Approximate values from a learned model (not simulated directly):

| Crystal | Symmetry | Functional | Predicted Eg [eV] |
|---|---|---|---|
| CrNiAs₂Pd₉N₃ | P-1 | ML-DFT (r2SCAN) | 0.00 |